Machine-learning estimates, not calculations

| Formula | Functional | Remark | Work of separation [J/m²] |
|---|---|---|---|
| orthorhombic SrBi2Ta2O9(100) covered by tetragonal SrO2(001) | ML-predicted r2SCAN+rVV10 | - | 0.61 |
| monoclinic ZnSiO3(110) covered by hexagonal Pt2Ge(10-10) | ML-predicted r2SCAN+rVV10 | this method failed a lab check: work of separation | 1.23 |